Surrogate-model predictions:

HfPd6O (No. 123) by ML-r2SCAN => shear modulus 57 GPa
MgLuHfO3N (No. 62) by ML-PBE0 => estimated band gap 4.49 eV
AgZnInTe3 (No. 8), substitutional Mn on the In site, in the growth that favours it most by ML-r²SCAN+rVV10 with HSE06 band edges (remark: further charges may be stable) => formation energy with Fermi level in mid gap 0.04 eV
film of crystalline HfAlN2 on a-Al2O3, with 7 interfacial O atoms per nm² by ML-r2SCAN (remark: a learned potential made the glass) => unrelaxed work of separation 4.58 J/m²